Estimates, from a fitted model

For each compound: ML-estimated formation enthalpy [eV/atom]; ML-estimated shear modulus μ [GPa]; ML-estimated bulk modulus K [GPa]
YBa = -0.01 10 18.1
AlNiPtO₄F = -1.91 80 185
ZnV₂F₁₂ = -2.70 17 22.6
Sb₃Br₁₀Ag = -0.59 6.8 14.7
CPt = 0.29 80 234
Co₇Si = -0.16 80 191
Sr5Co2F16 = -3.53 29 63
Sr₂Cl₁₇ = -1.01 4.4 8.8